Estimates, from a fitted model

Columns: ML-estimated high-frequency dielectric constant; ML-estimated formation enthalpy [eV per atom]; ML-estimated band gap [electronvolts]; ML-estimated thermal conductivity [W/(m K)]; ML-estimated mean atomic volume [Å³ per atom]
Sc5Pb2ClO9: 4.68 -3.12 3.8 2.37 14.28
Rb3InAs2: 6.1 -0.54 0.9 0.94 37.3
Al2FeS4: 5.9 -1.15 1.9 2.80 19.05
SrAg2SnS4: 6.1 -0.86 1.6 0.63 23.6
Sm4GePb3O11: 4.68 -2.66 3.3 1.24 15.83
Ce2O2.8S0.2: 4.31 -3.75 2.6 3.10 16.86
Na3Al3Cd4Ag2S11: 4.45 -1.01 2.8 0.83 23.2
HfNH (R-3m): 7.2 -1.30 2.5 10.0 10.18
Ba3Sm4Hf2Cd2O15: 4.21 -3.30 4.2 1.43 15.01
La4MgFe2S10: 6.6 -1.87 1.1 1.44 22.2
TbFeS3: 9.8 -1.46 0.78 1.71 19.16
ZnGeSb2: 16.2 -0.08 0.54 7.4 28.1
CrSe3: 12.0 -0.49 0.51 2.48 21.0
magnesium germanium phosphide: 8.2 -0.41 2.1 21.5 21.9
Al0.39In0.61N: 5.3 -0.66 2.3 20.3 13.19
Na5CsGe2S7 (C2/c, #15): 3.73 -1.15 3.3 0.95 25.2